At the ML-r²SCAN and r²SCAN+rVV10 level, rhombohedral FrDySe₂ in R3̄m shows an ε_0 − ε_∞ of 7.1.

At the ML-r²SCAN and r²SCAN+rVV10 level, monoclinic YSb₃S₆ in P2₁/m shows an ε_0 − ε_∞ of 21.9.